PdV₂O₇ (space group No. 15) was studied in ML-r²SCAN, where its predicted E_g (direct) equals 1.0 eV.